Machine-learning estimates, not calculations

Task: estimate the estimated HSE result for a substitutional strontium impurity at the zinc site next to iron in an interstitial position (Sr_Zn–Fe_i) in zinc-blende ZnTe.
Answer: Eb (positive means attraction) for Sr_Zn (q = 0) + Fe_i (q = +2) -> (Sr_Zn-Fe_i) (q = +2) 0.19 eV

Q: What does ML-predicted HSE give for manganese in an interstitial position next to a native zirconium interstitial (Mn_i–Zr_i) in monoclinic zirconia in P21/c, no. 14?
A: The Eb (positive means attraction) for Mn_i (q = +2) + Zr_i (q = +4) -> (Mn_i-Zr_i) (q = +6) is -1.03 eV.

Task: estimate the ML-HSE result for Sn on La's site next to a vacancy of Al in rhombohedral LaAlO3 in R-3c.
Answer: Eb (positive means attraction) for Sn_La (q = +1) + V_Al (q = 0) -> (Sn_La-V_Al) (q = +1) 0.67 eV

Task: estimate the estimated HSE result for a substitutional rhenium impurity at the indium site next to lithium in an interstitial position (Re_In–Li_i) in zinc-blende indium phosphide in F-43m, no. 216.
Answer: Eb (positive means attraction) for Re_In (q = 0) + Li_i (q = +1) -> (Re_In-Li_i) (q = +1) 0.13 eV

Task: estimate the surrogate HSE result for a substitutional iron impurity at the indium site next to a substitutional tin impurity at the indium site (Fe_In–Sn_In) in bixbyite indium oxide.
Answer: Eb (positive means attraction) for EF = Ev + Eg/2 0.01 eV

Task: estimate the ML-HSE result for a substitutional niobium impurity next to manganese in an interstitial position (Nb_Si–Mn_i) in silicon-I.
Answer: Eb (positive means attraction) for Nb_Si (q = 0) + Mn_i (q = +1) -> (Nb_Si-Mn_i) (q = +1) 0.7 eV

Task: estimate the estimated HSE result for Ge on Mg's site next to Zr on Mg's site in MgO in Fm-3m.
Answer: Eb (positive means attraction) for Ge_Mg (q = 0) + Zr_Mg (q = +1) -> (Ge_Mg-Zr_Mg) (q = +1) 0.56 eV

Q: What does ML-estimated HSE give for a substitutional fluorine impurity at the oxygen site next to a substitutional lanthanum impurity at the gallium site (F_O–La_Ga) in β-gallium oxide?
A: The Eb (positive means attraction) for Fermi level at the host's own trapped hole's level is -0.05 eV.

Task: estimate the surrogate HSE result for C on Hf's site next to interstitial Ni in monoclinic HfO2 in P21/c.
Answer: Eb (positive means attraction) for EF = Ev + Eg/2 1.82 eV

Task: estimate the ML-HSE result for a substitutional titanium impurity at the silicon site next to vanadium in an interstitial position in 4H-silicon carbide.
Answer: Eb (positive means attraction) for Ti_Si (q = 0) + vanadium_i (q = +3) -> (Ti_Si-vanadium_i) (q = +3) 0.57 eV

Task: estimate the estimated HSE result for lithium in an interstitial position next to lithium in an interstitial position (Li_i–Li_i) in wurtzite gallium nitride in P63mc, no. 186.
Answer: Eb (positive means attraction) for Li_i (q = +1) + Li_i (q = +1) -> (Li_i-Li_i) (q = +2) -0.29 eV

Task: estimate the ML-predicted HSE result for a substitutional titanium impurity at the germanium site next to fluorine in an interstitial position (Ti_Ge–F_i) in argutite (germanium dioxide).
Answer: Eb (positive means attraction) for neutral pair from neutral constituents 0.4 eV

Q: What does ML-predicted HSE give for a substitutional carbon impurity at the germanium site next to carbon in an interstitial position (C_Ge–C_i) in zinc-blende Si0.5Ge0.5 in F-43m, no. 216 (ordered alloy)?
A: The Eb (positive means attraction) for C_Ge (q = 0) + C_i (q = +1) -> (C_Ge-C_i) (q = +1) is 1.33 eV.

Task: estimate the surrogate HSE result for a substitutional tellurium impurity at the oxygen site next to the hafnium vacancy (Te_O–V_Hf) in tetragonal hafnium silicate (HfSiO4) in I41/amd, no. 141.
Answer: Eb (positive means attraction) for neutral pair from neutral constituents 7.23 eV

Q: What does estimated HSE give for Au on C's site next to interstitial F in C in Fd-3m?
A: The Eb (positive means attraction) for Au_C (q = -1) + F_i (q = -1) -> (Au_C-F_i) (q = -2) is 0.87 eV.

Q: What does ML-estimated HSE give for interstitial C next to interstitial C in α-quartz SiO2 in P3221?
A: The Eb (positive means attraction) for C_i (q = +1) + C_i (q = +1) -> (C_i-C_i) (q = +2) is 1.37 eV.

Task: estimate the surrogate HSE result for I on Ge's site next to Zn on Ge's site in diamond-cubic Ge in Fd-3m.
Answer: Eb (positive means attraction) for I_Ge (q = +3) + Zn_Ge (q = -2) -> (I_Ge-Zn_Ge) (q = +1) 2.09 eV

Task: estimate the ML-predicted HSE result for interstitial Be next to interstitial K in HfZrO4 in Pc (an ordered alloy).
Answer: Eb (positive means attraction) for Be_i (q = -2) + K_i (q = 0) -> (Be_i-K_i) (q = -2) 0.8 eV

Task: estimate the ML-predicted HSE result for a substitutional scandium impurity at the tin site next to the oxygen vacancy (Sc_Sn–V_O) in cassiterite (tin dioxide).
Answer: Eb (positive means attraction) for neutral pair from neutral constituents 2.49 eV

Q: What does estimated HSE give for chromium in an interstitial position next to manganese in an interstitial position (Cr_i–Mn_i) in beta-silicon nitride?
A: The Eb (positive means attraction) for neutral pair from neutral constituents is 1.25 eV.

Task: estimate the estimated HSE result for a substitutional molybdenum impurity at the tin site next to iron in an interstitial position (Mo_Sn–Fe_i) in alpha-tin monoxide.
Answer: Eb (positive means attraction) for Mo_Sn (q = +1) + Fe_i (q = +1) -> (Mo_Sn-Fe_i) (q = +2) 0.37 eV

Q: What does ML-estimated HSE give for B on Al's site next to Cl on N's site in wurtzite AlN in P63mc?
A: The Eb (positive means attraction) for B_Al (q = 0) + Cl_N (q = +1) -> (B_Al-Cl_N) (q = +1) is 1.41 eV.

Q: What does ML-predicted HSE give for a substitutional calcium impurity at the indium site next to a substitutional tungsten impurity at the zinc site (Ca_In–W_Zn) in monoclinic IGZO (InGaZnO4) in P2/m, no. 10 (ordered alloy)?
A: The Eb (positive means attraction) for Ca_In (q = -1) + W_Zn (q = +3) -> (Ca_In-W_Zn) (q = +2) is 0.93 eV.

Q: What does estimated HSE give for a substitutional aluminum impurity at the lanthanum site next to a substitutional tellurium impurity at the oxygen site (Al_La–Te_O) in hexagonal lanthanum oxide?
A: The Eb (positive means attraction) for Al_La (q = 0) + Te_O (q = +8) -> (Al_La-Te_O) (q = +8) is 1.92 eV.

Q: What does ML-estimated HSE give for a substitutional magnesium impurity at the gallium site next to oxygen in an interstitial position (Mg_Ga–O_i) in 3C-gallium phosphide?
A: The Eb (positive means attraction) for Mg_Ga (q = -1) + O_i (q = 0) -> (Mg_Ga-O_i) (q = -1) is 0.29 eV.

Q: What does ML-estimated HSE give for As on N's site next to Ti on Si's site in Si2N2O in Cmc21?
A: The Eb (positive means attraction) for As_N (q = 0) + Ti_Si (q = 0) -> (As_N-Ti_Si) (q = 0) is 0.37 eV.

Q: What does estimated HSE give for a substitutional iodine impurity at the antimony site next to a substitutional yttrium impurity at the gallium site (I_Sb–Y_Ga) in zinc-blende gallium antimonide in F-43m, no. 216?
A: The Eb (positive means attraction) for neutral pair from neutral constituents is 0.47 eV.

Q: What does ML-predicted HSE give for Mo on Cu's site next to a vacancy of Cu in Cu2O in Pn-3m?
A: The Eb (positive means attraction) for neutral pair from neutral constituents is 1.92 eV.

Task: estimate the ML-predicted HSE result for F on Te's site next to N on Te's site in zinc-blende CdTe in F-43m.
Answer: Eb (positive means attraction) for F_Te (q = +1) + N_Te (q = -1) -> (F_Te-N_Te) (q = 0) 0.45 eV

Task: estimate the ML-HSE result for a substitutional sulfur impurity at the oxygen site next to iron in an interstitial position (S_O–Fe_i) in B4 zinc oxide.
Answer: Eb (positive means attraction) for S_O (q = 0) + Fe_i (q = +1) -> (S_O-Fe_i) (q = +1) 0.06 eV

Task: estimate the surrogate HSE result for the oxygen vacancy next to nickel in an interstitial position (V_O–Ni_i) in alpha-alumina.
Answer: Eb (positive means attraction) for neutral pair from neutral constituents 1.32 eV

Q: What does ML-estimated HSE give for a substitutional tantalum impurity at the boron site next to potassium in an interstitial position (Ta_B–K_i) in hexagonal boron nitride?
A: The Eb (positive means attraction) for neutral pair from neutral constituents is 2.56 eV.